Estimates, from a fitted model

# ML-estimated band gap E_g [eV]; ML-estimated θ_D [kelvin]
monoclinic HfMnS0.2Se2.8 (C2/m, #12) 1.24 208
La3SiAg3Se8 1.92 212
Tl0.5Ge0.97Sn0.03Pb1.75S4 1.87 181
HoCr0.1Fe0.9O3 2.05 474
CdLa2SrO5 4.14 357
Rb0.25K0.75CdCO3F 5.18 322
CuTbSrSe3 2.01 229
GaCl3O9 6.68 272